Values estimated by a neural network for known or invented materials.

Within ML-r²SCAN, Hf3TaTi4Mn2Ga (P2/m) is found to have a Poisson's ratio of 0.290.
Ba4 I6 Se1 (P63mc) was studied in ML-r²SCAN+rVV10, where its predicted rate of change of the minimum vertical gap with the natural logarithm of volume equals 1.14 eV.
Within ML-r²SCAN+rVV10, Cd1 Mg2 S4 Zn1 (I-42m) is found to have a highest zone-center longitudinal optical phonon frequency of 405 cm-1.
Within ML-r²SCAN shifted to the HSE06 gap, Cd1 Hf2 S6 Te1 (C2/c) is found to have a lowest photon energy with direct absorption coefficient α_dir ≥ 1 μm⁻¹ of 1.83 eV.